README: all listed values are machine-learned estimates of what the stated method would give and should not be cited as calculations or measurements. Some random noise has been added.

Note that the surrogate r2SCAN+rVV10 relaxed interfacial work of separation for the Na(110)/N-ended TaN(11-21) (ε-TaN structure) interface with 7.6e14 Cl atoms per square centimetre (remark: this method has passed no lab check, and failed one on pairs that react) is about 1.61 J/m^2.
Entry for a film of Al(111) on B-ended AlB₂(0001) (aluminium diboride structure) with C impurities at 8.6e14 cm⁻² at the interface (remark: this method has passed no lab check, and failed one on pairs that react): surrogate r2SCAN+rVV10 impurity-modified work of separation = about 1.41 J/m^2.
For Ag(111) bonded to InTaO₄(010) (wolframite structure) with H at 13.4 atoms per nm² in between (remark: not checked against measurements), the relaxed separation work at the surrogate DFT-r2SCAN level of theory is 0.49 J/m^2.
Method: surrogate DFT-r2SCAN; property: relaxed separation work; structure: W(110) on N-ended TaN(10-12) (tungsten carbide structure) with P at a coverage of 3/4 ML trapped beneath the film (remark: not checked against measurements); value: 1.43 J/m^2.
For TiN(001) on Y₂O₃(110) (bixbyite structure) with a sheet density of 8.8e14 Cl atoms per cm² trapped beneath the film (remark: this method failed a lab check: a work of adhesion's change between two substrates), the relaxed work of separation (cost per unit area of detaching the film, with the impurity on the more favourable face) at the surrogate r2SCAN+rVV10 level of theory is 0.8 J/m^2.
For the film-substrate work of separation (including relaxation, with the impurity remaining on the surface where it is more stable) for a layer of Na(110) on a substrate of TiSi₂(001) (C54 structure) with an amount of F equivalent to 0.62 ML sandwiched between them (remark: not checked against measurements), the surrogate DFT-r2SCAN value is 1.0 J/m^2.
For an interface holding 7.6 atoms of S per square nanometre between NiAl(110) and VSi₂(11-21) (C40 structure) (remark: this method has passed no lab check, and failed one on pairs that react), the relaxed work of separation (cost per unit area of detaching the film, with the impurity on the more favourable face) expected from surrogate r2SCAN+rVV10 is about 0.68 J/m^2.
For RuAl(110) in contact with ZrO₂(111) (baddeleyite structure) across an interface containing 4.0 atoms/nm² of P (remark: not checked against measurements), surrogate DFT-r2SCAN gives the relaxed work of separation (cost per unit area of detaching the film, with the impurity on the more favourable face) as 0.1 J/m^2.
The relaxed separation energy per unit area for the Cu(111)/TaN(11-20) (ε-TaN structure) interface with 1.1e15 atoms/cm² of Si (remark: not checked against measurements), according to surrogate DFT-r2SCAN, is about 1.3 J/m^2.
Note that the surrogate r2SCAN+rVV10 relaxed work of separation (impurity left on the energetically preferred surface) for Cu(111) deposited over Cr at a coverage of 0.39 ML on La₂SiO₅(100) (X1 oxyorthosilicate structure) (remark: this method failed a lab check: a work of adhesion's change between two substrates) is about 1.36 J/m^2.
The surrogate r2SCAN+rVV10 number for the relaxed separation work (lower of the values for leaving the impurity on the film or on the substrate) of Cu(111) in contact with ZnTiO₃(0001) (ilmenite structure) across an interface containing O impurities at 9.0e14 cm⁻² (remark: this method failed a lab check: a work of adhesion's change between two substrates) is 1.1 J/m^2.
According to surrogate r2SCAN+rVV10, the relaxed work of separation (cost per unit area of detaching the film, with the impurity on the more favourable face) for the Sb(0001)/LaGaO₃(120) (orthorhombic perovskite structure) boundary decorated with 0.60 ML of N (remark: this method failed a lab check: a work of adhesion's change between two substrates) equals 0.33 J/m^2.
For W(110) in contact with Sr-ended SrVO₃(001) (cubic perovskite structure) across an interface containing 0.17 ML of Zr (remark: not checked against measurements), surrogate DFT-r2SCAN gives the relaxed interfacial work of separation as 0.8 J/m^2.
The predicted work of separation after relaxation for Cu(001) on TaN(001) (rock salt structure) with C at 3/4 monolayer coverage trapped beneath the film (remark: not checked against measurements), using surrogate DFT-r2SCAN, is 1.43 J/m^2.
The relaxed separation work (lower of the values for leaving the impurity on the film or on the substrate) that surrogate DFT-r2SCAN assigns to ZnAl₂O₄(001) (spinel structure) coated with Rh(001), with a sheet density of 1.2e15 N atoms per cm² at the boundary (remark: not checked against measurements) is about 0.2 J/m^2.
